All results below come from a machine-learned surrogate that estimates what the named method would give; none is a calculation or measurement. Some random noise has been added.

We report the ML-predicted r2SCAN interfacial work of separation (both surfaces relaxed, impurity retained by the one that binds it more strongly) for Ga(010) on WSi-ended W5Si3-type W5Si3(110) with 7.0 atoms/nm² of S between them (remark: not checked against measurements) as 0.9 J/m².
What does ML-predicted r2SCAN give for the interfacial work of separation (both surfaces relaxed, impurity retained by the one that binds it more strongly) of TaN-ended TaN(11-21) (ε-TaN structure) coated with Re(0001), with Cl at a dose of 1.2e15 cm^-2 at the boundary (remark: not checked against measurements)? about 1.67 J/m2.
ML-predicted r2SCAN+rVV10 | Ir(111) on CuAl2-type Ni2B(101) with S at an areal density of 8.4 nm^-2 between them (remark: this method has passed no lab check, and failed one on pairs that react) | interfacial work of separation | about 1.7 J/m²
Turning to an interface holding S at a dose of 2.7e14 cm^-2 between Pb(001) and TaSi2(10-11) (C40 structure) (remark: not checked against measurements), the ML-predicted r2SCAN work of separation amounts to 0.6 J/m2.
The table lists the ML-predicted r2SCAN separation energy per unit area (after relaxation, impurity kept on the side that minimizes the energy) for W(110) on Pd2Si(11-21) (Fe2P structure) with O at an areal density of 13.2 nm^-2 where the two meet (remark: not checked against measurements) as about 0.40 J/m2.
For an interface holding Al at an areal density of 9.5 nm^-2 between Bi(0001) and ZrSiO4(101) (zircon structure) (remark: this method failed a lab check: a work of adhesion's change between two substrates), we find the ML-predicted r2SCAN+rVV10 relaxed separation work to be about 0.77 J/m².
For a system consisting of the interface between CuZn(110) and FeSi-type CoSi(110) containing O at an areal density of 9.2 nm^-2 (remark: this method has passed no lab check, and failed one on pairs that react), the ML-predicted r2SCAN+rVV10 relaxed separation work is 1.45 J/m².
In this work, the relaxed interfacial work of separation for an overlayer of Pt(001) on PtCoO2(01-12) (delafossite structure) with 2.9 Cl atoms per square nanometre at the buried interface (remark: not checked against measurements) at the ML-predicted r2SCAN level is about 0.52 J/m².
The ML-predicted r2SCAN functional places the relaxed adhesion energy (work per area to split the interface, minimized over which surface keeps the impurity) for the Au(001)/rhenium diboride-type ReB2(10-10) stack with N at a coverage of 0.75 ML between the layers (remark: not checked against measurements) at 0.59 J/m2.
For the Sr(111)/V2C(111) (ζ-Fe2N structure) junction incorporating S at a dose of 2.2e14 cm^-2 (remark: not checked against measurements), the work of separation after relaxation at the ML-predicted r2SCAN level of theory is about 1.5 J/m2.
The ML-predicted r2SCAN relaxed separation work for a layer of Sn(100) on a substrate of α-cristobalite-type SiO2(111) with Cl at a dose of 3.8e14 cm^-2 sandwiched between them (remark: not checked against measurements) is 0.2 J/m².
ML-predicted r2SCAN+rVV10 puts the relaxed interfacial work of separation for the Al3Sc(111)/Zr-ended aluminium diboride-type ZrB2(0001) junction incorporating C at an areal density of 2.7 nm^-2 (remark: this method has passed no lab check, and failed one on pairs that react) at 3.90 J/m².
With the ML-predicted r2SCAN+rVV10 functional, the relaxed work of separation (cost per unit area of detaching the film, with the impurity on the more favourable face) for an interface holding an amount of N equivalent to 1/4 ML between Al(001) and B-ended AlB2(0001) (aluminium diboride structure) (remark: this method has passed no lab check, and failed one on pairs that react) works out to 2.3 J/m2.
System: Ir(111) bonded to RuB2(110) (ruthenium diboride structure) with Cl at 7.6 atoms per nm² in between (remark: this method has passed no lab check, and failed one on pairs that react); functional: ML-predicted r2SCAN+rVV10; work of separation (relaxed separated slabs minus the joined interface, per unit area, with the impurity on its preferred side): 0.5 J/m².
